This document contains no calculations or measurements, only machine-learned estimates of what each named method would give. Some random noise has been added.

Checked the estimated r2SCAN interfacial segregation energy (energy at the preferred interface site, taking the semiconductor interior as zero) for interstitial palladium at the plane of contact between Au and Si (111) (remark: an idealized interface) and got -1.5 eV.
Entry for Pt on Ti's site next to interstitial Ta in tetragonal SrTiO3 (I4/mcm): estimated HSE06 binding energy for neutral defects (positive = bound) = 6.9 eV.
Estimated relaxed work of separation for an interface holding sulfur at a dose of 7.8e14 cm^-2 between Al (001) and ZrO2 (100) (polar orthorhombic hafnia type) (remark: not checked against measurements) (estimated r2SCAN): about 0.7 J/m^2.
With estimated r²SCAN+rVV10, the impurity-modified work of separation for a layer of Au (001) on a substrate of CuAl2-structured Ta2B (101) with sulfur at a coverage of 0.44 ML sandwiched between them (remark: this method has passed no lab check, and failed one on pairs that react) is about 1.17 J/m^2.
Our estimated HSE06 estimate of the binding energy (positive if they attract) (between neutral defects) for interstitial sodium adjacent to magnesium on the gallium site (Na_i–Mg_Ga) in zinc-blende gallium phosphide (F-43m, cubic) is 2.7 eV.
System: tin on the Si sublattice at the interface between Cr3Ge and SiGe (001) (remark: an idealized interface); functional: estimated r2SCAN; segregation energy (best interface site versus semiconductor bulk, negative values favour pile-up): -0.61 eV.
The estimated HSE06 number for the complex binding energy (neutral pair from neutral constituents, energy cost of separating the pair) of interstitial Cu next to interstitial W in rutile TiO2 (P42/mnm) is -0.2 eV.
For the C3V cluster in diamond-cubic Ge (Fd-3m) after capturing a single tantalum interstitial (remark: all defects neutral), the interstitial trapping energy expected from estimated HSE06 is 5.6 eV.
The short answer is that the estimated r2SCAN work of separation (relaxed separated slabs minus the joined interface, per unit area, with the impurity on its preferred side) for W (110) on B-ended aluminium diboride-structured ScB2 (11-21) with an amount of fluorine equivalent to 0.33 ML between them (remark: not checked against measurements) is 2.2 J/m^2.
Our estimated r2SCAN estimate of the segregation energy (minimum dopant energy over interface sites minus its energy within the semiconductor) for a single tantalum interstitial at the plane of contact between C49-TiSi2 and SiGe (110) (remark: an idealized interface) is -2.6 eV.
Property: binding energy (isolated defects minus complex) for neutral defects; system: the Ruᵢ-Crᵢ complex in GaAs; estimated HSE06 value: 1.20 eV.
Estimated r2SCAN | interstitial tantalum located at the Ge (111)/Cr boundary (remark: an idealized interface) | interfacial segregation energy | about -2.8 eV
If you need the relaxed film-substrate work of separation for ZrO2 (001) (tetragonal zirconia type) covered first with boron at a dose of 8.9e14 cm^-2 and then with Mo (110) (remark: this method failed a lab check: a work of adhesion's change between two substrates), estimated r²SCAN+rVV10 gives 1.9 J/m^2.
The estimated r²SCAN+rVV10 functional places the interfacial work of separation for the Ag (111)/tugarinovite-structured MoO2 (-101) junction incorporating hydrogen impurities at 1.3e15 cm⁻² (remark: this method has passed no lab check, and failed one on pairs that react) at 0.36 J/m^2.
System: lithium niobate-structured LiNbO3 (11-20) coated with Rh (001), with magnesium at a coverage of 2/3 ML at the boundary (remark: not checked against measurements); functional: estimated r2SCAN; relaxed work of adhesion: about 1.2 J/m^2.
Estimated HSE06 | Ge containing the Cl_i defect attached to a vacancy decorated with four S on adjacent substitutional sites (remark: all defects neutral) | incremental interstitial binding energy | about 2.3 eV
Evaluating the binding energy (positive if they attract) (between neutral defects) for a Cr-on-In substitution neighboring a Ru interstitial defect in CuAu-I ordered InGaAs2 (P-4m2, No. 115, an ordered alloy) with estimated HSE06 gives 1.31 eV.
